Estimates only: a machine-learned model predicted what each named method would give, and no value below is a calculation or measurement. Some random noise has been added.

For the relaxed separation work of the interface between NiAl(110) and MoSi2(001) (molybdenum disilicide structure) containing boron at 0.60 monolayer coverage (remark: not checked against measurements), ML-predicted r2SCAN yields about 2.20 J m-2.
Checked the ML-predicted r2SCAN+rVV10 relaxed work of separation (cost per unit area of detaching the film, with the impurity on the more favourable face) for Ag(111)/LaOBr(001) (matlockite structure) with 5.8 atoms of boron per square nanometre between film and substrate (remark: this method failed a lab check: a work of adhesion's change between two substrates) and got about 0.3 J m-2.
Going by ML-predicted r2SCAN, the relaxed separation energy per unit area for La(111) deposited over 11.8 carbon atoms per square nanometre on Hf-terminated HfB2(0001) (aluminium diboride structure) (remark: not checked against measurements) should be 3.6 J m-2.
In the ML-predicted r2SCAN+rVV10 description of Al3Sc(111) on TaN(001) (rock salt structure) with hydrogen at a dose of 7.6e14 cm^-2 where the two meet (remark: this method has passed no lab check, and failed one on pairs that react), the impurity-modified work of separation is 1.57 J m-2.
The predicted relaxed film-substrate work of separation for Co(0001) in contact with ZrO2(001) (baddeleyite structure) across an interface containing fluorine at 0.60 monolayer coverage (remark: not checked against measurements), using ML-predicted r2SCAN, is 1.3 J m-2.
We consider the interface between Re(0001) and YVO4(100) (zircon structure) containing a sheet density of 7.9e14 chlorine atoms per cm² (remark: this method failed a lab check: a work of adhesion's change between two substrates), for which the ML-predicted r2SCAN+rVV10 impurity-modified work of separation is about 0.5 J m-2.
The table lists the ML-predicted r2SCAN+rVV10 relaxed separation work (lower of the values for leaving the impurity on the film or on the substrate) for N-terminated Ta2N(-12-11) (ε-Fe2N structure) covered first with sulfur impurities at 1.3e15 cm⁻² and then with Nb(110) (remark: this method has passed no lab check, and failed one on pairs that react) as 2.11 J m-2.
ML-predicted r2SCAN predicts the work of separation after relaxation for a layer of Tl(0001) on a substrate of Mo2C(110) (ζ-Fe2N structure) with carbon at a dose of 5.9e14 cm^-2 sandwiched between them (remark: not checked against measurements) to be about 0.99 J m-2.
[ML-predicted r2SCAN+rVV10] The work of adhesion (energy per area to part the interface into relaxed surfaces, leaving the impurity where the energy is lower) for MgO(110) (rock salt structure) coated with Pt(111), with 12.6 fluorine atoms per square nanometre at the boundary (remark: this method failed a lab check: a work of adhesion's change between two substrates) is about 1.83 J m-2.
Estimated relaxed work of adhesion for In(101) deposited over an amount of hydrogen equivalent to 1.29 ML on Mo2N(100) (anti-anatase structure) (remark: this method has passed no lab check, and failed one on pairs that react) (ML-predicted r2SCAN+rVV10): 0.8 J m-2.
Within ML-predicted r2SCAN+rVV10, the relaxed film-substrate work of separation for an interface holding a sheet density of 5.7e14 titanium atoms per cm² between Pt(111) and SrF2(110) (fluorite structure) (remark: this method failed a lab check: a work of adhesion's change between two substrates) comes to 1.7 J m-2.
As for Cr(110) on Zr-terminated Zr2SnC(0001) (211 MAX structure) with sulfur at an areal density of 8.2 nm^-2 trapped beneath the film (remark: not checked against measurements), the interfacial work of separation (both surfaces relaxed, impurity retained by the one that binds it more strongly) with ML-predicted r2SCAN comes out at 2.5 J m-2.
For the Rh(001)/PdCoO2(01-12) (delafossite structure) stack with silicon at a dose of 8.1e14 cm^-2 between the layers (remark: not checked against measurements), the ML-predicted r2SCAN relaxed work of separation (cost per unit area of detaching the film, with the impurity on the more favourable face) is about 2.3 J m-2.
System: a film of Pt(001) on SrMoO4(112) (scheelite structure) with 4.6e14 atoms/cm² of nitrogen at the interface (remark: this method failed a lab check: a work of adhesion's change between two substrates); functional: ML-predicted r2SCAN+rVV10; relaxed separation work: 0.6 J m-2.
Property: relaxed interfacial work of separation; system: a film of Au(001) on NiSi(011) (MnP structure) with chlorine at a dose of 8.1e14 cm^-2 at the interface (remark: this method has passed no lab check, and failed one on pairs that react); ML-predicted r2SCAN+rVV10 value: about 0.3 J m-2.
Result for Cu(001)/W5Si3(101) (W5Si3 structure) with oxygen at a coverage of 3/4 ML between film and substrate (remark: not checked against measurements), ML-predicted r2SCAN level, impurity-modified work of separation: about 0.8 J m-2.
With ML-predicted r2SCAN+rVV10, the work of separation after relaxation for Pd2Si(0001) (Fe2P structure) covered first with oxygen at 8.3 atoms per nm² and then with Ir(111) (remark: this method has passed no lab check, and failed one on pairs that react) is 1.7 J m-2.
Note on a film of Bi(0001) on MoN-terminated MoN(11-20) (δ-MoN structure) with a sheet density of 1.2e15 oxygen atoms per cm² at the interface (remark: this method has passed no lab check, and failed one on pairs that react): relaxed separation work (lower of the values for leaving the impurity on the film or on the substrate) with ML-predicted r2SCAN+rVV10 is 0.4 J m-2.
